Machine-learning estimates, not calculations

surrogate HSE06 run on germanium, Sn-on-Ge substitution as a nearest neighbour of O on the Ge sublattice finished: binding energy (positive if they attract) (O_Ge(0) + Sn_Ge(0) → O_Ge–Sn_Ge(0)) = 0.65 eV
estimated HSE06 run on 4H-SiC, F at an interstitial site and the B-on-Si substitution on neighbouring sites finished: fixed-charge binding energy for B_Si(-1) + F_i(+1) → B_Si–F_i(0) = 1.92 eV
estimated HSE06 run on baddeleyite-type HfO2, F at an O site next to a Si atom occupying an O site finished: binding energy (Fermi level at the conduction band's bottom) = 0.73 eV
ML-estimated HSE06 run on zinc-blende GaAs, Li interstitial adjacent to the Te_As substitutional defect finished: pair binding energy (Te_As(+1) + Li_i(+1) → Te_As–Li_i(+2)) = -0.34 eV
ML-estimated HSE06 run on tetragonal SrTiO3, calcium in place of one titanium atom next to an iron atom occupying a strontium site finished: stabilization energy of the pair in Ca_Ti(-2) + Fe_Sr(+1) → Ca_Ti–Fe_Sr(-1) = 0.37 eV
surrogate HSE06 run on hexagonal BN, Al_B-F_N complex finished: binding energy (positive if they attract) (Al_B(0) + F_N(+2) → Al_B–F_N(+2)) = 1.43 eV
ML-predicted HSE06 run on Hf0.5Zr0.5O2 in hafnia's polar orthorhombic form, with Hf and Zr in alternate (001) planes, vacancy of Zr next to interstitial Cu finished: binding energy (positive if they attract) (v_Zr(-4) + Cu_i(+2) → v_Zr–Cu_i(-2)) = 3.64 eV
ML-predicted HSE06 run on monoclinic ZrO2, Y occupying one Zr site and substitutional Mo on the Zr site on neighbouring sites finished: binding energy with the Fermi level at the host's own trapped hole's level = 0.11 eV